Estimates, from a fitted model

# ML-estimated linear expansion coefficient [10⁻⁶/K]; ML-estimated modulus of rigidity [GPa]; ML-estimated Debye temperature [K]; ML-estimated hardness H [GPa]
Zn3W2N6: 7.0 62 370 8.8
CsSeO2F: 37.2 9.4 170 1.34
PCoO3: 10.1 47.2 490 7.1
ClErFeO3: 9.1 35.9 330 4.99
CeRhS3: 11.5 43.2 320 4.05
Ge0.9Sn0.1F4: 21.6 10.9 230 1.86
Al8Bi2O15: 7.4 57 500 9.3
KHf2BO6: 4.7 81 460 11.2